Surrogate-model predictions

Formula	Symmetry	System	Theory	Remark	Result
4H-SiC	P63mc	B on Si's site next to Sr on Si's site	ML-HSE06	shallow levels aren't counted	transition level for -1/-2 relative to the VBM 1.7 eV
α-Al2O3	R-3c	Sc on Al's site next to a vacancy of O	ML-estimated HSE06	shallow levels aren't counted	-1/-2 ionization level above the VBM 7.53 eV
α-quartz SiO2	-	interstitial F with S at a site normally held by O as its nearest neighbour	ML-estimated HSE06	shallow levels aren't counted	+1/0 level relative to the VBM 2.8 eV
B4 ZnO	-	In on Zn's site next to interstitial C	ML-HSE06	shallow levels aren't counted	+3/+2 level, VBM-referenced 0.44 eV
CuAu-type InGaAs2	-	K at an interstitial site immediately neighbouring S at a site normally held by As, an ordered alloy	surrogate HSE06	shallow levels aren't counted	ε(+2/0) − E_V 0.56 eV
hexagonal GaN	-	complex of a lanthanum atom occupying a gallium site and a nitrogen vacancy	surrogate HSE06	shallow levels aren't counted	+1/0 level, VBM-referenced 2.77 eV
diamond cubic Si	Fd-3m	B_Si-S_Si pair	estimated HSE06	shallow levels aren't counted	E(+1/0) − E_VBM 0.84 eV
monoclinic ZrO2	-	Be_i-H_i pair	ML-estimated HSE06	shallow levels aren't counted	transition level above valence band (+1/-1) 4.71 eV
monoclinic HfO2	P21/c	substitutional Sr on the Hf site and P occupying one O site on neighbouring sites	ML-predicted HSE06	shallow levels aren't counted	E(+3/+1) − E_VBM 2.49 eV
wurtzite AlN	-	N at an interstitial site and a single Nb atom replacing Al side by side	estimated HSE06	shallow levels aren't counted	energy of the +1/0 transition above the valence band top 3.71 eV
diamond (C)	-	Mn at an interstitial site as a nearest neighbour of Sb at a site normally held by C	ML-estimated HSE06	shallow levels aren't counted	ε(+1/0) referenced to the valence band edge 3.62 eV
hexagonal La2O3	P-3m1	nearest-neighbour configuration of Ti occupying one La site and one Mn atom in place of a host La atom	surrogate HSE06	shallow levels aren't counted	transition level above valence band (-1/-2) 4.05 eV